Estimated by a model fitted to DFT

{"compound": "silicon", "system": "Cr_i-Cr_i complex", "method": "estimated HSE06", "remark": "shallow levels aren't counted", "transition level above valence band (+1/0) [eV]": 0.99}